Estimates, from a fitted model

For each compound: ML-estimated volume per atom [Å³]; ML-estimated bulk modulus B [GPa]; ML-estimated shear modulus μ [GPa]
GaBP₂H₅NO₉: 9.54, 41.4, 29.3
Tb₂Hg₃Au: 22.6, 85, 33.2
B2CsO6Sb: 13.63, 62, 35.3
BaGd2O4 (Pnma): 16.26, 106, 56
La₂₁Ir₈Sb₇C₁₂: 23.4, 88, 34.8
Os₀.₉₅Ni₀.₀₅: 13.95, 395, 250
InNiPO₅: 11.32, 130, 61
Ba₉Mg₃SiPt₃Se₂₀: 28.3, 41.3, 19.9